Machine-learning estimates, not calculations

ML-r2SCAN+rVV10 run on Ba(110)/quartz-type SiO₂(0001) interface (remark: this method failed a lab check: a work of adhesion's change between two substrates) finished: work of separation = 0.4 J/m²
ML-r2SCAN+rVV10 run on Immm Rb₂PtS₂(001) with a P4/nmm ZrS(001) overlayer (remark: this method failed a lab check: work of separation) finished: work of separation = 0.3 J/m²
ML-r2SCAN+rVV10 run on Fd-3m LaRh2(111) on P-3m1 MgAl2C2(0001) (remark: this method failed a lab check: work of separation) finished: work of separation = 2.1 J/m²
ML-r2SCAN+rVV10 run on Cmce CoGe2(111) on P63/mcm Hf5Ge3(10-10) finished: work of separation = 3.4 J/m²
ML-r2SCAN+rVV10 run on P6₃/mmc CuS(0001) with a Fm3̄m Rh(111) overlayer finished: work of separation = 2.4 J/m²
ML-r2SCAN+rVV10 run on Im-3m V(100) on P-4m2 InGaSb2(100) [zincblende (110)] (remark: this method failed a lab check: work of separation) finished: work of separation = 2.4 J/m²
ML-r2SCAN+rVV10 run on P42/nmc Nb4O5(100) on R-3m PtTe(0001) finished: work of separation = 1.8 J/m²
ML-r2SCAN+rVV10 run on Pm-3m YMg(100) on Pnma SrIn2O4(001) (remark: this method failed a lab check: work of separation) finished: work of separation = 2.6 J/m²
ML-r2SCAN+rVV10 run on P3̄m1 PtTe₂(0001) with a Pnma NiGe(101) overlayer finished: work of separation = 1.3 J/m²
ML-r2SCAN+rVV10 run on I4/mmm In(001) with an I4/mmm ZrH₂(101) overlayer finished: work of separation = 1.6 J/m²
ML-r2SCAN+rVV10 run on R3̄m Bi₄Te₃(101̄4) with a Pnma Ni₂Si(101) overlayer (remark: this method failed a lab check: work of separation) finished: work of separation = 1.6 J/m²
ML-r2SCAN+rVV10 run on I4/mcm Mo₅Si₃(110) with a P6₃/mmc CuS(0001) overlayer finished: work of separation = 3 J/m²
ML-r2SCAN+rVV10 run on F4̄3m ZnS(100) with a F4̄3m SiGe(110) overlayer finished: work of separation = 1.3 J/m²
ML-r2SCAN+rVV10 run on F-43m BeTe(110) on Fd-3m MgAl2O4(110) finished: work of separation = 1.5 J/m²
ML-r2SCAN+rVV10 run on P4/nmm ZrSiSe(001) on Pnma Sb2Se3(101) (remark: this method failed a lab check: work of separation) finished: work of separation = 0.2 J/m²
ML-r2SCAN+rVV10 run on I4/mmm NbGa₃(001) with an I4₁md NbAs(001) overlayer finished: work of separation = 4.1 J/m²
ML-r2SCAN+rVV10 run on Fm3̄m HfC(100) with a P4/mmm TiAl(101) overlayer finished: work of separation = 2.5 J/m²
ML-r2SCAN+rVV10 run on Cu₃Au(111)/La₂SiO₅(1̄01) interface (remark: this method failed a lab check: a work of adhesion's change between two substrates) finished: work of separation = 0.9 J/m²
ML-r2SCAN+rVV10 run on Pb(111) on Ta-ended Ta2B(001) (CuAl2 structure) (remark: this method has passed no lab check, and failed one on pairs that react) finished: work of separation = 2.4 J/m²
ML-r2SCAN+rVV10 run on CuAu(101)/CaZrO₃(001) interface (remark: this method failed a lab check: a work of adhesion's change between two substrates) finished: work of separation = 1 J/m²
ML-r2SCAN+rVV10 run on Cmmm Ta₅B₆(010) with a P6/mmm YB₂(101̄1) overlayer finished: work of separation = 3.8 J/m²
ML-r2SCAN+rVV10 run on Pnma NaMgF₃(001) with a P6₃/mmc Ti₂InN(0001) overlayer (remark: this method failed a lab check: work of separation) finished: work of separation = 1 J/m²
ML-r2SCAN+rVV10 run on Pa3̄ RuTe₂(100) with a P6₃/mmc Co(101̄1) overlayer (remark: this method failed a lab check: work of separation) finished: work of separation = 1.9 J/m²
ML-r2SCAN+rVV10 run on Cmcm La₃TaO₇(110) with a P4₂/mnm Ti₂N(110) overlayer (remark: this method failed a lab check: work of separation) finished: work of separation = 2.5 J/m²
ML-r2SCAN+rVV10 run on Fm-3m Pb(100) on P-1 CaGe2O5(100) (remark: this method failed a lab check: work of separation) finished: work of separation = 0.5 J/m²
ML-r2SCAN+rVV10 run on P4/mmm FePt(100) with a Fm3̄m CoSi₂(111) overlayer finished: work of separation = 3.9 J/m²
ML-r2SCAN+rVV10 run on C2/c LuNbO₄(110) with a Pm3̄m TbZn(100) overlayer (remark: this method failed a lab check: work of separation) finished: work of separation = 1.8 J/m²
ML-r2SCAN+rVV10 run on I4/mmm TiAl3(112) on Pm-3m FeNi3(110) finished: work of separation = 4.5 J/m²
ML-r2SCAN+rVV10 run on Pm3̄m CoAl(110) with a Fm3̄m Cu(110) overlayer finished: work of separation = 3.5 J/m²
ML-r2SCAN+rVV10 run on P6₃/mmc Nb₄AlC₃(0001) with a Pnma PdSi(111) overlayer finished: work of separation = 4 J/m²
ML-r2SCAN+rVV10 run on R3m GeTe(112̄0) with a Fm3̄m Ir₂P(111) overlayer (remark: this method failed a lab check: work of separation) finished: work of separation = 2 J/m²
ML-r2SCAN+rVV10 run on P6/mmm SrAg₅(101̄0) with an Imm2 Cu₂SnTe₃(010) overlayer finished: work of separation = 1.3 J/m²